compound	symmetry	case	functional	remark	result
trigonal HfNiS2	#156	H in an interstitial position (H_i)	an ML model of the study of a defect (r2SCAN, against HSE06's band edges)	further charges may be stable	defect's formation energy in mid-gap, under the growth that favours it 1.6 eV
HfSiO4	I41/amd	Rh on Si's site, in the growth that favours it most	ML-r2SCAN with HSE06 band edges	further charges may be stable	formation energy with Fermi level in mid gap 1.9 eV
orthorhombic CdHg2S2Se	#36	H in an interstitial position (H_i)	an ML model of the study of a defect (r2SCAN, against HSE06's band edges)	further charges may be stable	defect's formation energy in mid-gap, under the growth that favours it 0.6 eV
monoclinic ordered Sr0.5Ca0.5Hf4Mg3O12	#12	native Ca interstitial (Ca_i), in the growth that favours it most	ML-r2SCAN with HSE06 band edges	further charges may be stable	formation energy with Fermi level in mid gap -1.1 eV
LiSc3As2TeS	P2221	Sc vacancy, in the growth that favours it most	ML-r2SCAN+rVV10 with HSE06 band edges	further charges may be stable	formation energy with Fermi level in mid gap 2.0 eV
beta-iron(III) molybdate	-	Ni dopant on a Fe site (NiFe), in the growth that favours it most	ML-r2SCAN with HSE06 band edges	further charges may be stable	formation energy with Fermi level in mid gap 1.0 eV
orthorhombic AgGaSeTe	#24	S in an interstitial position (S_i)	an ML model of the study of a defect (r2SCAN+rVV10, against HSE06's band edges)	further charges may be stable	defect's formation energy in mid-gap, under the growth that favours it 1.6 eV
monoclinic zirconium(IV) molybdate	#12	Cl dopant on an O site (ClO), in the growth that favours it most	ML-r2SCAN+rVV10 with HSE06 band edges	further charges may be stable	formation energy with Fermi level in mid gap 0.2 eV
monoclinic AcBrO8Re2	#12	Zn dopant on an Ac site (ZnAc), in the growth that favours it most	ML-r2SCAN with HSE06 band edges	further charges may be stable	formation energy with Fermi level in mid gap 2.2 eV
hexagonal GaHoOP	#194	Na in an interstitial position (Na_i)	an ML model of the study of a defect (r2SCAN, against HSE06's band edges)	further charges may be stable	defect's formation energy in mid-gap, under the growth that favours it 2.1 eV
InPO4	Cmcm	O vacancy, in the growth that favours it most	ML-r2SCAN with HSE06 band edges	further charges may be stable	formation energy with Fermi level in mid gap 1.1 eV
monoclinic Ga9PSb2Te9	#9	P-on-Ga antisite defect (PGa), in the growth that favours it most	ML-r2SCAN with HSE06 band edges	further charges may be stable	formation energy with Fermi level in mid gap 2.1 eV
monoclinic Cd3SSe2	#9	Se vacancy (VSe), in the growth that favours it most	ML-r2SCAN+rVV10 with HSE06 band edges	further charges may be stable	formation energy with Fermi level in mid gap 1.3 eV
monoclinic ordered Sn0.5Ge0.5Te	#6	Bi dopant on a Te site (BiTe)	an ML model of the study of a defect (r2SCAN+rVV10, against HSE06's band edges)	further charges may be stable	defect's formation energy in mid-gap, under the growth that favours it 0.3 eV
Sn3ZrO8	Immm	interstitial H	an ML model of the study of a defect (r2SCAN, against HSE06's band edges, with one trapped carrier's self-interaction removed)	further charges may be stable	defect's formation energy in mid-gap, under the growth that favours it -0.3 eV
triclinic CuLi7O12Si4	#1	native Li interstitial (Li_i), in the growth that favours it most	ML-r2SCAN with HSE06 band edges	further charges may be stable	formation energy with Fermi level in mid gap 2.2 eV
monoclinic KS2Sb	#15	native S interstitial (S_i), in the growth that favours it most	ML-r2SCAN with HSE06 band edges	further charges may be stable	formation energy with Fermi level in mid gap 0.6 eV
tetragonal Cl4Ga4SSe3	#123	P dopant on a S site (PS)	an ML model of the study of a defect (r2SCAN+rVV10, against HSE06's band edges, with one trapped carrier's self-interaction removed)	further charges may be stable	defect's formation energy in mid-gap, under the growth that favours it 1.0 eV
monoclinic GeO6Se2	#14	Ni dopant on a Ge site (NiGe), in the growth that favours it most	ML-r2SCAN with HSE06 band edges	further charges may be stable	formation energy with Fermi level in mid gap 0.7 eV
Ga2TeSe2	Cc	Se vacancy, in the growth that favours it most	ML-r2SCAN+rVV10 with HSE06 band edges	further charges may be stable	formation energy with Fermi level in mid gap 1.2 eV
Cu2GaBTe4	I-4	interstitial H	an ML model of the study of a defect (r2SCAN+rVV10, against HSE06's band edges)	further charges may be stable	defect's formation energy in mid-gap, under the growth that favours it 1.2 eV
Sn3GeSe8	Immm	Sn vacancy, in the growth that favours it most	ML-r2SCAN with HSE06 band edges	further charges may be stable	formation energy with Fermi level in mid gap 1.5 eV
tetragonal Be2C5Si4	#137	Si vacancy (VSi), in the growth that favours it most	ML-r2SCAN with HSE06 band edges	further charges may be stable	formation energy with Fermi level in mid gap 5.2 eV
MnBeTe2	I-42d	Be on Mn's site, in the growth that favours it most	ML-r2SCAN with HSE06 band edges	further charges may be stable	formation energy with Fermi level in mid gap 0.1 eV
cubic La3ScTe6	#206	La vacancy (VLa), in the growth that favours it most	ML-r2SCAN with HSE06 band edges	further charges may be stable	formation energy with Fermi level in mid gap 1.8 eV
trigonal ordered Cs1.5K0.5SeO3	#164	Cs-on-K antisite defect (CsK), in the growth that favours it most	ML-r2SCAN with HSE06 band edges	further charges may be stable	formation energy with Fermi level in mid gap 0.2 eV
monoclinic SSe2Zn3	#9	Gd dopant on a Zn site (GdZn), in the growth that favours it most	ML-r2SCAN with HSE06 band edges	further charges may be stable	formation energy with Fermi level in mid gap 1.1 eV
barium tetragermanate-type BaO9Si4	#150	La dopant on a Ba site (LaBa), in the growth that favours it most	ML-r2SCAN with HSE06 band edges	further charges may be stable	formation energy with Fermi level in mid gap 0.2 eV
tetragonal ordered ZnSe0.2S0.8	#119	Y dopant on a Zn site (YZn), in the growth that favours it most	ML-r2SCAN with HSE06 band edges	further charges may be stable	formation energy with Fermi level in mid gap 1.1 eV
cubic magnesium monosulfide	#225	Cl dopant on a S site (ClS), in the growth that favours it most	ML-r2SCAN with HSE06 band edges	further charges may be stable	formation energy with Fermi level in mid gap -0.6 eV
cubic potassium trifluoromagnesate	#221	H in an interstitial position (H_i), in the growth that favours it most	ML-r2SCAN with HSE06 band edges	further charges may be stable	formation energy with Fermi level in mid gap 2.3 eV
trigonal Ca8O20Si3W2	#156	As dopant on a Si site (AsSi)	an ML model of the study of a defect (r2SCAN, against HSE06's band edges)	further charges may be stable	defect's formation energy in mid-gap, under the growth that favours it 0.3 eV